Properties predicted by machine learning for possibly hypothetical materials.

With ML-r²SCAN, we obtain for Ta3SiSe6 in Immm, #71 an interband imaginary permittivity ε″ at 1.25 eV of 4.62.
Calculations on La2Zr14CrN22 in C2/c, #15 with ML-r²SCAN yield an interband imaginary permittivity ε″ at 1.25 eV of 3.71.
With ML-r2SCAN+rVV10, we obtain for ZrNbAu4 in P-3m1 an interband imaginary permittivity ε″ at 1.25 eV of 28.9.
With ML-r²SCAN, we obtain for Sc3LaMg3Hf2 in P-62m, #189 an interband imaginary permittivity ε″ at 1.25 eV of 32.5.
With ML-r²SCAN, we obtain for Sr4Ca13Ag5Pd3Au6 in R3m, #160 an interband imaginary permittivity ε″ at 1.25 eV of 25.4.
Calculations on Hf4C2BiAs in Cmmm, #65 with ML-r²SCAN yield an interband imaginary permittivity ε″ at 1.25 eV of 25.9.
Calculations on Y2Mg12Cu8Ni2Pt in P42/mmc, #131 with ML-r²SCAN yield an interband imaginary permittivity ε″ at 1.25 eV of 21.8.
Calculations on Mg6Al5Bi in Immm with ML-r²SCAN yield an interband imaginary permittivity ε″ at 1.25 eV of 29.6.
With ML-r²SCAN, we obtain for KVIn3Au4 in Pmma an interband imaginary permittivity ε″ at 1.25 eV of 31.9.
With ML-r²SCAN, we obtain for TiMoGa in Pnma, #62 an interband imaginary permittivity ε″ at 1.25 eV of 33.5.
Calculations on ScHf3Ir2 in Pmc21, #26 with ML-r²SCAN yield an interband imaginary permittivity ε″ at 1.25 eV of 20.1.
With ML-r²SCAN, we obtain for Ba2IrZn4 in I4/mmm, #139 an interband imaginary permittivity ε″ at 1.25 eV of 8.5.